Estimated by a model fitted to DFT

formula	functional	work of separation [J m⁻²]
cubic CsPbF3(110)/orthorhombic Sr2Ta2O7(010)	estimated r2SCAN+rVV10	0.6